Estimated by a model fitted to DFT

Within estimated r²SCAN+rVV10, cementite-type Cr3C (001)/MAX-phase Zr2InN (10-10) is found to have a work of separation of 2.95 J/m².